{"formula": "CuAlSe₂", "sg": "No. 122", "case": "Cu diffusion via vacancies, ion charge: 1, path: the easiest", "xc": "ML-r2SCAN on a learned potential's paths", "migration barrier Em [eV]": 0.80}
{"formula": "Ba₃Ti₃SbAsSe₁₃", "sg": "No. 2", "xc": "ML-r2SCAN", "r2SCAN electronic dielectric constant": 8.5}
{"formula": "3C-SiC(110) covered by Hf₅Sn₃", "xc": "ML-r2SCAN", "interfacial energy per unit area (γ_int) [J m⁻²]": 1.54}
{"formula": "S solute in Ti at 600 K", "xc": "ML-r2SCAN", "segregation free energy at grain boundaries (ΔF_seg) [eV]": -0.49}
{"formula": "Ba₄RhSn", "sg": "No. 15", "xc": "ML-r2SCAN", "heat of formation [eV/atom]": -0.44}
{"formula": "Gd₂Lu₄O₉", "sg": "No. 2", "xc": "ML-r2SCAN and HSE06", "total (electronic + ionic) dielectric constant": 15.5}
{"formula": "CaPdAsO₆", "sg": "No. 149", "xc": "ML-r2SCAN", "estimated energy gap [eV]": 0.00}
{"formula": "amorphous Si₀.₆₆La₀.₃₄O₁.₃₅₄N₀.₃₁₈", "xc": "ML-r2SCAN", "remark": "a learned potential made the glass", "formation energy per atom (ΔEf) [eV/atom]": -2.83}
{"formula": "BeSnAs₂", "sg": "No. 122", "case": "substitutional Li on the Be site", "xc": "ML-r2SCAN with HSE06 band edges", "remark": "further charges may be stable", "(0/-) CTL above the VBM [eV]": 0.03}
{"formula": "La₅InSn₂Pd₃", "sg": "No. 55", "xc": "ML-r2SCAN", "incompressibility [GPa]": 64}
{"formula": "Ta₃Ti₂Nb₁₀Mo₄W₆(001)", "sg": "No. 111", "xc": "ML-r2SCAN", "workfunction [eV]": 3.73}
{"formula": "Cs2Ni2Ir2WO12", "sg": "C2/c", "xc": "ML-PBEsol+U", "ε∞": 9.7}